Neural-network predictions for possibly hypothetical materials (not calculations).

When PdTe on H-terminated diamond(100) is calculated with ML-r²SCAN with HSE06 band edges (remark: this method failed a lab check), the Schottky barrier to the conduction band is 4.91 eV.

We ran ML-r²SCAN with HSE06 band edges on Y₃Au₂ on AlGaSb₂(110) (remark: this method failed a lab check) and found that its Schottky barrier to the conduction band is 0.30 eV.

When C49-TiSi2 on AlN(000-1) is calculated with ML-r²SCAN with HSE06 band edges (remark: this method failed a lab check), the Schottky barrier to the conduction band is 2.27 eV.

We ran ML-r²SCAN with HSE06 band edges on Hf₃Si₂ on ZnSe(001) (remark: this method failed a lab check) and found that its Schottky barrier to the conduction band is 0.98 eV.